crystal; theory; remark; unrelaxed work of separation [J/m²]
film of crystalline Hf3ZrC4 on Al2O3; ML-r2SCAN meta-GGA; a learned potential made the glass; 1.5
film of crystalline WN on HfO2; ML-r2SCAN meta-GGA; a learned potential made the glass; 2.6